Surrogate-model predictions

{"compound": "4H-carborundum", "system": "B_C–F_i center", "method": "ML-HSE06", "binding energy of the complex (isolated defects minus complex) for B_C (q = -1) + F_i (q = -1) → (B_C-F_i) (q = -2) [eV]": -0.35}
{"compound": "HfO2 (hafnium(IV) oxide)", "space_group": "Pca2_1", "system": "Mg_Hf–Ni_i center", "method": "ML-HSE06", "binding energy of the complex (isolated defects minus complex) for neutral pair from neutral constituents [eV]": 5.01}
{"compound": "wurtzite aluminium nitride", "space_group": "P6_3mc", "system": "O_N–C_i center", "method": "ML-predicted HSE06", "binding energy of the complex (isolated defects minus complex) for O_N (q = +1) + C_i (q = +4) → (O_N-C_i) (q = +5) [eV]": -2.75}
{"compound": "monoclinic zirconium(IV) oxide", "space_group": "P2_1/c", "system": "N_O–Cl_i center", "method": "ML-HSE06", "binding energy of the complex (isolated defects minus complex) for N_O (q = +5) + Cl_i (q = +1) → (N_O-Cl_i) (q = +6) [eV]": 0.17}